Estimates, from a fitted model

For each compound: ML-estimated longitudinal sound velocity [km/s]; ML-estimated formation enthalpy [eV/atom]
K3W3Si2O13: 5.4 -2.5
HfGa2Si3: 5.4 -0.31
Er2InAg2 (P42/mnm): 3.56 -0.46
ZnGeSb₂: 4.10 -0.08
YCoNi₂: 4.99 -0.32
Pd₂O: 4.68 -0.33
Ba2FeSe3 (Pnma): 3.51 -1.7
Rb₂Mn₃Ag₉S₇ (#174): 3.38 -0.54